Machine-learning estimates, not calculations

When R-3m NaErS2(0001) on Pnma YF3(101) is calculated with estimated r²SCAN+rVV10, the work of separation W_sep is 0.54 J/m2. We ran estimated r²SCAN+rVV10 on an orthorhombic TiGe₂(111)/marcasite-type NiSb₂(010) stack and found that its work of separation W_sep is 1.49 J/m2.